Surrogate-model predictions for known or invented materials (not first-principles results).

Rh2PtB2 (Cc) by ML-DFT (r2SCAN) -> unscreened intraband plasma energy 3.6 eV
Ti2IrCu (Fm-3m) by ML-DFT (r2SCAN) -> unscreened intraband plasma energy 3.6 eV
La3Fe2In3 (C2/m) by ML-DFT (r2SCAN) -> unscreened intraband plasma energy 2.6 eV
Sc2GeAg2 (C2/m) by ML-DFT (r2SCAN) -> unscreened intraband plasma energy 2.8 eV
SrMgAgZn2 (Imm2) by ML-DFT (r2SCAN) -> unscreened intraband plasma energy 6.1 eV
AlNb2Pt3 (Cmmm) by ML-DFT (r2SCAN) -> unscreened intraband plasma energy 5.0 eV
V4Cr3Al (R-3) by ML-DFT (r2SCAN) -> unscreened intraband plasma energy 2.9 eV
Pt2AlSi (C2221) by ML-DFT (r2SCAN) -> unscreened intraband plasma energy 4.1 eV
Y6RhSi (C2/m) by ML-r2SCAN+rVV10 -> unscreened intraband plasma energy 2.0 eV
Mg2PSn2 (Ibam) by ML-DFT (r2SCAN) -> unscreened intraband plasma energy 4.6 eV
CaIr2In2 (I4/mmm) by ML-DFT (r2SCAN) -> unscreened intraband plasma energy 4.2 eV
FeRh4Pd2Ga (P4/mmm) by ML-DFT (r2SCAN) -> unscreened intraband plasma energy 4.5 eV
Sr2NbSi2 (P4/mbm) by ML-DFT (r2SCAN) -> unscreened intraband plasma energy 2.2 eV
Th3Zr2Ge7Ir7 (C2/m) by ML-DFT (r2SCAN) -> unscreened intraband plasma energy 2.5 eV
NiPd2Ge3 (Pbcm) by ML-DFT (r2SCAN) -> unscreened intraband plasma energy 4.8 eV
Sr4Ag2Bi (R-3m) by ML-DFT (r2SCAN) -> unscreened intraband plasma energy 2.4 eV
Ca4MgSn3 (I4/mcm) by ML-DFT (r2SCAN) -> unscreened intraband plasma energy 2.0 eV
PmSb (Fm-3m) by ML-r2SCAN+rVV10 -> unscreened intraband plasma energy 2.1 eV
Ba2Sr6Pd (Fm-3m) by ML-DFT (r2SCAN) -> unscreened intraband plasma energy 2.0 eV
Mg12SbAu3 (P4/mmm) by ML-DFT (r2SCAN) -> unscreened intraband plasma energy 5.7 eV
LiPtSn (P63/mmc) by ML-DFT (r2SCAN) -> unscreened intraband plasma energy 6.8 eV
Sr2Ni4Sb3As (P-4m2) by ML-DFT (r2SCAN) -> unscreened intraband plasma energy 3.8 eV
In3Ga3Pd10Au5 (P3m1) by ML-DFT (r2SCAN) -> unscreened intraband plasma energy 5.3 eV
Cr2CuBi3 (P-4m2) by ML-DFT (r2SCAN) -> unscreened intraband plasma energy 4.4 eV